{"compound": "Na6CdBr8", "space_group": "Fm-3m, cubic", "system": "S on the Br site (SBr)", "method": "ML-DD-RSH-CAM", "remark": "further charges may be stable", "(-1/0) level relative to the valence band maximum [eV]": 3.20}
{"compound": "amorphous (Nb2O5)0.78(Al2O3)0.22", "method": "ML-r²SCAN+rVV10", "remark": "a learned potential made the glass", "Young's modulus (Y) [GPa]": 73}
{"compound": "Al7O2F17", "space_group": "C2", "system": "(100) surface", "method": "ML-r²SCAN+rVV10", "surface energy [J m⁻²]": 1.15}
{"compound": "Ag2BiF6", "space_group": "Pmn21, orthorhombic", "method": "ML-hybrid DFT (HSE06)", "predicted bandgap energy [eV]": 0.09}
{"compound": "tetragonal SrAu2O4(100) covered by trigonal tantalum hemicarbide (0001)", "method": "ML-r²SCAN+rVV10 with HSE06 band edges", "remark": "this method failed a lab check", "n-type barrier height [eV]": 1.36}
{"compound": "GaS", "space_group": "R-3m", "system": "Cl on S's site, in the growth that favours it most", "method": "ML-r²SCAN+rVV10 with HSE06 band edges", "remark": "further charges may be stable", "defect formation energy with EF halfway between the VBM and CBM [eV]": 1.15}
{"compound": "Ho2W3O12", "space_group": "R-3c, rhombohedral", "system": "temp. 300 K", "method": "ML-DFT (r2SCAN)", "κL (isotopically pure) [W/(m·K)]": 1.24}
{"compound": "Al with Ba in solid solution (550 K)", "method": "ML-DFT (r2SCAN)", "grain boundary segregation free energy [eV]": -2.25}